Estimated by a model fitted to DFT

Task: estimate the surrogate hybrid DFT (HSE06) result for a pair made of a substitutional vanadium impurity at the Si site and a K interstitial in 4H-silicon carbide.
Answer: binding energy (positive if they attract) (between neutral defects) 2.13 eV

Q: What does ML-hybrid DFT (HSE06) give for a pair made of a substitutional Be impurity at the Al site and a Cu interstitial in corundum (alumina)?
A: The binding energy (positive if they attract) (Fermi level at the valence band's top) is -0.22 eV.